Surrogate-model predictions

formula; case; functional; remark; result
polar orthorhombic HfO2; La on the Hf sublattice and Fe at an interstitial site side by side; ML-estimated HSE06; shallow levels aren't counted; energy of the +2/+1 transition above the valence band top 2.05 eV
3C-SiC; B_C-Pt_Si pair; estimated HSE06; -; binding energy associated with B_C(-1) + Pt_Si(-1) → B_C–Pt_Si(-2) -0.07 eV